About these data: all values are estimated by a machine-learned model of the named method and are neither calculated nor measured. Some random noise has been added.

Estimated DFT (r2SCAN) relaxed work of separation (impurity left on the energetically preferred surface) for Al3Sc(111) on AlF3(01-12) with 2/3 ML of Cl trapped beneath the film (remark: not checked against measurements): 0.11 J/m².
At the estimated r²SCAN+rVV10 level, the impurity-modified work of separation for the RuAl(110)/MgAl2O4(001) junction incorporating 6.9e14 F atoms per square centimetre (remark: this method failed a lab check: a work of adhesion's change between two substrates) is about 0.7 J/m².
Going by estimated DFT (r2SCAN), the relaxed interfacial work of separation for Ag(111)/LaOBr(001) with 5.8e14 atoms/cm² of B between film and substrate (remark: not checked against measurements) should be 0.1 J/m².
According to estimated DFT (r2SCAN), the relaxed work of adhesion for the Ag(111)/Nb2O5(111) interface after the addition of 3.0e14 atoms/cm² of P (remark: not checked against measurements) equals about 0.5 J/m².
When NiAl(110) on WB(110) with 8.9 atoms/nm² of Mn where the two meet (remark: this method has passed no lab check, and failed one on pairs that react) is treated with estimated r²SCAN+rVV10, the relaxed interfacial work of separation is about 4.2 J/m².
This section concerns Ag(001) on NbSi2(11-21) with an amount of C equivalent to 1/2 ML where the two meet (remark: not checked against measurements), whose separation energy per unit area (after relaxation, impurity kept on the side that minimizes the energy) in estimated DFT (r2SCAN) is 1.6 J/m².
If estimated DFT (r2SCAN) is used for La(001)/YF3(010) with 8.4 atoms of N per square nanometre between film and substrate (remark: not checked against measurements), the resulting relaxed work of separation is about 1.17 J/m².
